Surrogate-model predictions

surrogate HSE06 run on zinc-blende InP, single In vacancy with the K interstitial as its nearest neighbour finished: binding energy (positive if they attract) (Fermi level at mid-gap) = 1.35 eV